Q: What does ML-r²SCAN give for CsAl11Ga6Ru4 [Pmmm]?
A: The absorption of a small sphere in water (700 to 1350 nm) is 4.99 μm²/μm³.